* Zr₂N (P4₂/mnm, no. 136), V_N×, N-rich growth conditions: ML-r2SCAN formation enthalpy 4.2 eV
* MgB2S4 (I-4), (110) surface: ML-r2SCAN E_ads of H₂O (r2SCAN) -1.1 eV
* Y(SeO4)(OH) (C2/c): ML-r2SCAN valence-band hole effective mass 4 m_0
* a-Te₀.₄₉Ge₀.₂₈Sb₀.₂₃: ML-r2SCAN+rVV10 (remark: a learned potential made the glass) energy of formation 0.1 eV per atom